Output of a DFT surrogate for possibly hypothetical materials (not simulated directly).

| crystal | symmetry | case | theory | remark | result |
|---|---|---|---|---|---|
| Y3LuO6 | R-3 | O vacancy, in the growth that favours it most | ML-r2SCAN with HSE06 band edges | further charges may be stable | formation energy for E$_{F}$ in the middle of the band gap -0.6 eV |
| AsMg$_{2}$P$_{3}$Sn$_{2}$ | C2, monoclinic | substitutional indium impurity at the tin site (In$_\text{Sn}$) | an ML model of the study of a defect (r2SCAN+rVV10, against HSE06's band edges) | further charges may be stable | E$_{form}$ (mid-gap Fermi level, growth conditions favoring the defect) 0.7 eV |
| silver indium sulfide | R$\bar{3}$m, rhombohedral | antisite sulfur on the indium sublattice (S$_\text{In}$), under the most favorable growth conditions for the defect | ML-r2SCAN with HSE06 band edges | further charges may be stable | formation energy for E$_{F}$ in the middle of the band gap 1.6 eV |
| AgHg2AlS4 | I-42m | interstitial Na | an ML model of the study of a defect (r2SCAN, against HSE06's band edges) | further charges may be stable | E$_{form}$ (mid-gap Fermi level, growth conditions favoring the defect) 0.6 eV |
| Mg21InSb15 | I-42d | Al on Mg's site, in the growth that favours it most | ML-r2SCAN with HSE06 band edges | further charges may be stable | formation energy for E$_{F}$ in the middle of the band gap 0.4 eV |
| LaTaN3 | P1 | Ge on La's site, in the growth that favours it most | ML-r2SCAN with HSE06 band edges | further charges may be stable | formation energy for E$_{F}$ in the middle of the band gap 2.8 eV |
| Cd2InSbTe2 | Imm2 | Te vacancy, in the growth that favours it most | ML-r2SCAN+rVV10 with HSE06 band edges | further charges may be stable | formation energy for E$_{F}$ in the middle of the band gap 1.6 eV |
| Bi$_{2}$O$_{5}$Zn | Pbca, orthorhombic | antisite oxygen on the zinc sublattice (O$_\text{Zn}$), under the most favorable growth conditions for the defect | ML-r2SCAN with HSE06 band edges | further charges may be stable | formation energy for E$_{F}$ in the middle of the band gap 2.2 eV |